{"compound": "K₂Sn(SO₄)₂", "space_group": "R-3m", "method": "ML-r2SCAN+D4", "static permittivity": 22.8}
{"compound": "cadmium zinc telluride Cd₃ZnTe₄", "space_group": "I-42m", "method": "ML-HSEsol", "electronic permittivity": 7.20}
{"compound": "GaAs0.125P0.875/GaP0.6875Sb0.3125 on In0.25Al0.75As0.25P0.75(001)", "method": "ML-HSE06 with spin–orbit coupling", "remark": "this method failed a lab check", "electron barrier from the first layer into the second [eV]": 0.22}
{"compound": "ZnGa2S4", "space_group": "I-4", "system": "F on S's site, in the growth that favours it most", "method": "ML-r2SCAN with HSE06 band edges", "remark": "further charges may be stable", "formation energy with Fermi level in mid gap [eV]": 1.16}
{"compound": "Pna21 CdP2(010) on P-31m InSiTe3(0001)", "method": "ML-r2SCAN+rVV10 with HSE06 band edges", "valence offset (film less substrate) [eV]": 0.30}
{"compound": "hexagonal LaZn₅(0001)/trigonal La₂O₃(01-11) Schottky contact, fit 3", "method": "ML-r2SCAN+rVV10 with HSE06 band edges", "remark": "this method failed a lab check", "electron barrier [eV]": 1.74}
{"compound": "hafnium zirconium carbide HfZr₃C₄", "space_group": "Cmmm", "method": "ML-r2SCAN meta-GGA", "phonon-limited resistivity at 300 K [μΩ cm]": 17.3}
{"compound": "hexagonal Hf(0001)/PbFCl-type BaHCl(001)", "method": "ML-r2SCAN+rVV10", "remark": "this method failed a lab check", "work of separation [J/m²]": 0.80}